crystal & theory & remark & zero-frequency dielectric constant \\
\hline
a-Si0.49B0.39Mg0.12O1.14N0.36 & ML-DFT-r2SCAN & a learned potential made the glass & 5.13 \\
a-In2O3-SnO2 (39.9 mol% In2O3, balance SnO2) & ML-DFT-r2SCAN & a learned potential made the glass & 15.6 \\